Surrogate-model predictions

{"compound": "I4/m Ti5Te4 (110)/R-3m LiPb (01-12) interface", "method": "estimated r²SCAN+rVV10", "separation work [J m⁻²]": 0.58}
{"compound": "Pm-3m HoTl (110)/Fm-3m Pd (110) interface", "method": "estimated r²SCAN+rVV10", "separation work [J m⁻²]": 4.08}
{"compound": "Fm-3m TaN (100)/Pm-3n V3Si (100) interface", "method": "estimated r²SCAN+rVV10", "separation work [J m⁻²]": 3.25}
{"compound": "Pbam Y4C5 (110)/Pmmn TaNi3 (001) interface", "method": "estimated r²SCAN+rVV10", "separation work [J m⁻²]": 2.97}
{"compound": "Cmcm HfGe2 (010)/Fm-3m Rb2Se (110) interface", "method": "estimated r²SCAN+rVV10", "remark": "this method failed a lab check: work of separation", "separation work [J m⁻²]": 0.7}
{"compound": "R-3c Zr3O (0001)/P-3m1 SrMg2N2 (0001) interface", "method": "estimated r²SCAN+rVV10", "remark": "this method failed a lab check: work of separation", "separation work [J m⁻²]": 1.69}
{"compound": "Ia-3 In2O3 (110)/R-3m B6P (10-11) interface", "method": "estimated r²SCAN+rVV10", "separation work [J m⁻²]": 2.75}
{"compound": "Pm-3m ScRh3 (111)/Pm-3m TiIr3 (111) interface", "method": "estimated r²SCAN+rVV10", "separation work [J m⁻²]": 5.41}
{"compound": "R-3m Sb2Te3(0001) on Pnma LaInO3(110)", "method": "estimated r²SCAN+rVV10", "separation work [J m⁻²]": 0.33}
{"compound": "Immm Na2PtO2 (011)/R-3m RbTmS2 (10-14) interface", "method": "estimated r²SCAN+rVV10", "separation work [J m⁻²]": 0.6}
{"compound": "AgMg(110) on SiO2(0001) (quartz structure)", "method": "estimated r²SCAN+rVV10", "remark": "this method failed a lab check: a work of adhesion's change between two substrates", "ideal work of separation (W_sep) [J m⁻²]": 0.28}
{"compound": "film of V (110) on B-ended AlB2 (0001)", "method": "estimated r²SCAN+rVV10", "remark": "this method has passed no lab check, and failed one on pairs that react", "ideal work of separation (W_sep) [J m⁻²]": 5.61}